# Neural-network predictions for materials that may not exist

Crystal  Symmetry  Method  Result
CsF3H2  P212121  ML-HSE06  electronic permittivity 1.91
C9H6N2O5  P21  ML-r2SCAN  electronic permittivity by r2SCAN 3.14